Estimated by a model fitted to DFT

zinc-blende AsGa (F-43m), Li in an interstitial position next to Na in an interstitial position by ML-estimated HSE06 -> binding energy Eb (energy cost of separating the pair) for Li_i⁺ + Na_i⁺ → (Li_i-Na_i)²⁺ -0.27 eV
zinc-blende CSi, F substituting for C next to P substituting for Si by estimated HSE06 -> binding energy Eb (energy cost of separating the pair) for EF at midgap 0.24 eV
monoclinic HfO2 (P2_1/c), B substituting for Hf next to Zr substituting for Hf by surrogate HSE06 -> binding energy Eb (energy cost of separating the pair) for B_Hf²⁺ + Zr_Hf⁰ → (B_Hf-Zr_Hf)²⁺ 0.08 eV
diamond cubic Si (Fd-3m), Pd on Si's site next to interstitial Ni by surrogate HSE06 -> binding energy Eb (energy cost of separating the pair) for EF at midgap 0.5 eV
theta-Al2O3, K substituting for Al next to Si substituting for O by ML-predicted HSE06 -> binding energy Eb (energy cost of separating the pair) for K_Al⁰ + Si_O⁴⁺ → (K_Al-Si_O)⁴⁺ 5.84 eV